Rough figures, taken from calculations and perturbed at random.

The binding energy E_b (positive if bound) for neutral defects that approximate HSE06 assigns to F_S-Ta_Mo in 2H-MoS2 is about 1.34 eV.
As for Hf_Si-Na_i in alpha-quartz SiO2 (#154), the binding energy E_b (positive if bound) for neutral defects with approximate HSE06 comes out at about 0.82 eV.
Using approximate HSE06, we find that the binding energy E_b (positive if bound) for neutral defects for Au_Si-Li_i in diamond cubic Si is about 1.87 eV.
If you need the binding energy E_b (positive if bound) for neutral defects for Cl_C-Ga_Si in 4H-SiC, approximate HSE06 gives 3.19 eV.
Turning to B_Si-C_N in sinoite (Si2N2O) (remark: B_Si–C_N can rearrange into a lower defect), the approximate HSE06 binding energy E_b (positive if bound) for neutral defects amounts to 1.03 eV.
In approximate HSE06, the binding energy E_b (positive if bound) for neutral defects associated with Ca_Ga-Cd_Ga in hexagonal GaN is about -0.1 eV.
With exchange and correlation described by approximate HSE06, the binding energy E_b (positive if bound) for neutral defects for La on Hf's site next to a vacancy of O in HfO2 (Pca21) is 4.17 eV.
Based on approximate HSE06, the binding energy E_b (positive if bound) for neutral defects for S_P-V_In in ZB InP (remark: S_P–v_In can rearrange into a lower defect; v_In(0) can rearrange into a lower defect; the host may rearrange around v_In(0); v_In can rearrange into a lower defect) is estimated at about 1.9 eV.
Here the binding energy E_b (positive if bound) for neutral defects for Si_Al-O_i in alpha-Al2O3 is given by approximate HSE06 as 3.81 eV.
We consider Sn_Hf-Sn_Hf in monoclinic HfO2, for which the approximate HSE06 binding energy E_b (positive if bound) for neutral defects is about 0.04 eV.
What does approximate HSE06 give for the binding energy E_b (positive if bound) for neutral defects of S on Si's site next to interstitial Ni in diamond cubic Si (Fd-3m)? 0.57 eV.
Approximate HSE06 puts the binding energy E_b (positive if bound) for neutral defects for V_B-H_i in h-BN (remark: v_B can rearrange into a lower defect) at about 4.99 eV.
